Within ML-r²SCAN+U, MoCr4NdBa4O14 (space group P1, triclinic) is found to have a mean electron mass of 5.0 electron masses.

Within ML-r²SCAN+rVV10, C10H20Br2Si2 (space group P-1, triclinic) is found to have a mean electron mass of 2.26 electron masses.

Dy2OSe2 (space group Pnma, orthorhombic) was studied in ML-r²SCAN+rVV10, where its mean electron mass equals 0.67 electron masses.

MoWTe2S2 (space group P-6m2, hexagonal) was studied in ML-r²SCAN+rVV10, where its mean electron mass equals 0.51 electron masses.

K2BiCl5O15 (space group Aem2, orthorhombic) was studied in ML-r2SCAN meta-GGA, where its mean electron mass equals 5.6 electron masses.

Within ML-r²SCAN+U, Sr6Mg3Cr2As6Ru2O29 (space group C2/m, monoclinic) is found to have a mean electron mass of 11.0 electron masses.

Within ML-r2SCAN meta-GGA, SrAl4O7 (strontium dialuminate) (space group Pnma, orthorhombic) is found to have a mean electron mass of 0.44 electron masses.

Na9Mg3Be2Rh3F28 (space group P-31c) was studied in ML-r2SCAN meta-GGA, where its mean electron mass equals 23.2 electron masses.

Within ML-r²SCAN+rVV10, C9H15BrOSe (space group P-1, triclinic) is found to have a mean electron mass of 4.1 electron masses.

TaCo2LaBa2O8 (space group P4/mmm, tetragonal) was studied in ML-r2SCAN meta-GGA, where its mean electron mass equals 0.73 electron masses.

CaLa2S4 (calcium lanthanum sulfide) (space group I-42d, tetragonal) was studied in ML-r²SCAN+rVV10, where its mean electron mass equals 0.82 electron masses.

Within ML-r²SCAN+rVV10, HfK2Se3 (space group Cmcm, orthorhombic) is found to have a mean electron mass of 0.63 electron masses.